Surrogate-model predictions

When cubic TmAu(100) on cubic HoTl(100) is calculated with surrogate r2SCAN+rVV10, the work of separation per unit area is 2.8 J m⁻².